rhombohedral Ta4V7NiMo8 in R-3m was studied in ML-r2SCAN meta-GGA, where its G-modulus equals 87 GPa. orthorhombic TaNiSe5 in Cmcm was studied in ML-r2SCAN+rVV10, where its G-modulus equals 21 GPa. cubic ordered Y2Mg0.4Cd0.6Te1.6Se2.4 in Fd-3m was studied in ML-r2SCAN meta-GGA, where its G-modulus equals 21 GPa. Within ML-r2SCAN meta-GGA, tetragonal Ta2Al2In5CuPd18 in P4/mmm is found to have a G-modulus of 62 GPa.